compound & space group & system & theory & defect formation energy [eV] \\
\hline
Ba$_{5}$(BO$_{3}$)$_{3}$F & Pnma & neutral O monovacancy (V$_{\mathrm{O}}$), μ_O at the O-rich limit & ML-DFT (r2SCAN) & 6.20 \\
NdMn$_{2}$Al$_{3}$ & P6/mmm & neutral Al monovacancy (V$_{\mathrm{Al}}$), μ_Al at the Al-rich limit & ML-DFT (r2SCAN) & 2.19 \\
NaTlIn$_{4}$Ag$_{2}$S$_{8}$ & P1 & neutral S monovacancy (V$_{\mathrm{S}}$), μ_S at the S-rich limit & ML-DFT (r2SCAN) & 1.82 \\
MnHf$_{2}$MoN$_{2}$ & P4mm & neutral N monovacancy (V$_{\mathrm{N}}$), μ_N at the N-rich limit & ML-DFT (r2SCAN) & 3.21 \\
HoSc$_{3}$Pt$_{2}$O$_{8}$ & I4/mmm & neutral O monovacancy (V$_{\mathrm{O}}$), μ_O at the O-rich limit & ML-DFT (r2SCAN) & 3.21 \\
ScNbO4 & Pbcn & neutral O vacancy, O-rich & ML-DFT (r2SCAN) & 6.25 \\
VHfN2 & R-3m & neutral N vacancy, N-rich & ML-DFT (r2SCAN) & 3.52 \\
Zr$_{3}$Ni$_{6}$Be$_{2}$ & Im$\bar{3}$m & neutral Ni monovacancy (V$_{\mathrm{Ni}}$), μ_Ni at the Ni-rich limit & ML-DFT (r2SCAN) & 2.17 \\
Ba4MgSn3O12 & Im-3m & neutral O vacancy, O-rich & ML-DFT (r2SCAN) & -0.24 \\
Rb$_{3}$LiSe & Pm$\bar{3}$m & neutral Rb monovacancy (V$_{\mathrm{Rb}}$), μ_Rb at the Rb-rich limit & ML-r2SCAN+rVV10 & 0.67 \\
RuRh2 & I4/mmm & neutral Ru vacancy, Ru-rich & ML-r2SCAN+rVV10 & 2.22 \\
NaCuBi & P$\bar{6}$2m & neutral Bi monovacancy (V$_{\mathrm{Bi}}$), μ_Bi at the Bi-rich limit & ML-r2SCAN+rVV10 & 1.10 \\
Pd$_{4}$Nb$_{4}$O$_{13}$ & Pmma & neutral O monovacancy (V$_{\mathrm{O}}$), μ_O at the O-rich limit & ML-r2SCAN+rVV10 & 3.31 \\
MgMn$_{4}$O$_{8}$ & P$\bar{1}$ & neutral O monovacancy (V$_{\mathrm{O}}$), μ_O at the O-rich limit & ML-DFT (r2SCAN) & 2.92 \\
Na$_{2}$CdSiO$_{4}$ & I$\bar{4}$ & neutral Cd monovacancy (V$_{\mathrm{Cd}}$), μ_Cd at the Cd-rich limit & ML-DFT (r2SCAN) & 5.85 \\
Li$_{2}$P$_{2}$S$_{6}$ & C2/m & neutral Li monovacancy (V$_{\mathrm{Li}}$), μ_Li at the Li-rich limit & ML-DFT (r2SCAN) & 3.90 \\